Crystal  Symmetry  Case  Theory  Phonon thermal diffusivity [mm²/s]
BaCoF$_{4}$  P2$_{1}$/c  at 300 kelvin  ML-r2SCAN+U  0.6
Ca$_{3}$NiO$_{4}$  R-3  at 300 kelvin  ML-r2SCAN+U  2.5
BaYBiTe3Se4  Cc  at 300 K  ML-r2SCAN+rVV10  0.5
AlCrInSbTe$_{6}$  P2$_{1}$/m  at 300 kelvin  ML-r2SCAN+rVV10  1.2
K$_{2}$O$_{3}$Sn  Cmc2$_{1}$  at 300 kelvin  ML-r2SCAN meta-GGA  1.0
K2PdS2  Immm  at 300 K  ML-r2SCAN meta-GGA  2.4
CaGeO$_{6}$Pt  P-31c  at 300 kelvin  ML-r2SCAN+U  3.7
C$_{19}$H$_{11}$NO$_{3}$  P-1  at 300 kelvin  ML-r2SCAN meta-GGA  1.4
Ca6Se5S  C2/m  at 300 K  ML-r2SCAN+rVV10  7
O$_{5}$Pr$_{2}$Si  Pnma  at 300 kelvin  ML-r2SCAN meta-GGA  1.7
BaMg$_{2}$O$_{7}$Os$_{2}$  P-4  at 300 kelvin  ML-r2SCAN meta-GGA  1.2
MgSrTe$_{2}$  R-3m  at 300 kelvin  ML-r2SCAN+rVV10  1.8
NbO$_{4}$Tb  C2/c  at 300 kelvin  ML-r2SCAN meta-GGA  1.9
Ca7Cl2F12  P-6  at 300 K  ML-r2SCAN meta-GGA  0.7
ClKO$_{4}$  I4$_{1}$/a  at 300 kelvin  ML-r2SCAN meta-GGA  0.6
KO$_{3}$Sb  Fd-3m  at 300 kelvin  ML-r2SCAN meta-GGA  1.4
AuF$_{5}$Rh  C2/c  at 300 kelvin  ML-r2SCAN meta-GGA  0.9
Ni$_{2}$O$_{7}$Sb$_{2}$  Fd-3m  at 300 kelvin  ML-r2SCAN meta-GGA  2.5
CaBiAlO4  I4mm  at 300 K  ML-r2SCAN meta-GGA  1.8
CrCuS$_{3}$Sr  P2$_{1}$/m  at 300 kelvin  ML-r2SCAN meta-GGA  1.5
LiGa2BiMo3O12  P21/m  at 300 K  ML-r2SCAN+U  1.0
AlF$_{5}$Sr  P2$_{1}$/c  at 300 kelvin  ML-r2SCAN meta-GGA  0.7
MgMnTi2O6  R3  at 300 K  ML-r2SCAN+U  2.9
Bi$_{4}$CaFr$_{4}$RaSr$_{2}$  Pmn2$_{1}$  at 300 kelvin  ML-r2SCAN+rVV10  0.4